Rough figures, taken from calculations and perturbed at random

According to approximate HSE06, the Nb_Hf-H_i complex in monoclinic HfO2 (space group P21/c) has a ε(+2/+1) referenced to the valence band edge of 3.35 eV.